Machine-learning estimates for possibly hypothetical materials.

Within ML-r2SCAN+rVV10, the (101) surface of NaPbF3 (No. 62) is found to have an ionization potential of 6.34 eV. The (010) surface of AlSnGeAs (No. 31) was studied in ML-r2SCAN+rVV10, where its ionization potential equals 4.74 eV. The (130) surface of Rb3P3PbS10 (No. 72) was studied in ML-r²SCAN, where its ionization potential equals 5.28 eV. The (100) surface of Tl2GeSe3 (No. 36) was studied in ML-r²SCAN, where its ionization potential equals 5.02 eV. The (310) surface of Sr3GeO5 (I4cm) was studied in ML-r²SCAN, where its ionization potential equals 3.41 eV. The (111) surface of SrGd2O4 (No. 227) was studied in ML-r²SCAN, where its ionization potential equals 2.71 eV. Within ML-r²SCAN, the (010) surface of BaZrN2 (Pnma) is found to have an ionization potential of 2.78 eV. The (11-20) surface of Ca4Sn2P2O13 (R3c) was studied in ML-r²SCAN, where its ionization potential equals 5.15 eV. The (011) surface of Tl2Te3 (No. 62) was studied in ML-r²SCAN, where its ionization potential equals 4.57 eV. Within ML-r²SCAN, the (30-1) surface of Be2Ge2AsP3 (No. 5) is found to have an ionization potential of 5.50 eV. The (100) surface of WVO3(AsO4)(SeO4) (No. 2) was studied in ML-r2SCAN+D4, where its ionization potential equals 8.87 eV. Within ML-r²SCAN, the (201) surface of CaAl2Ge4O12 (No. 125) is found to have an ionization potential of 6.86 eV. Within ML-r²SCAN, the (11-1) surface of FrY(CO3)2 (No. 15) is found to have an ionization potential of 5.98 eV. Within ML-r²SCAN, the (11-1) surface of AlPO4 (No. 13) is found to have an ionization potential of 7.98 eV. Within ML-r2SCAN+rVV10, the (001) surface of KSr2AcSe4 (P2/m) is found to have an ionization potential of 3.23 eV. The (110) surface of EuO(OH) (No. 31) was studied in ML-r2SCAN+rVV10, where its ionization potential equals 4.71 eV.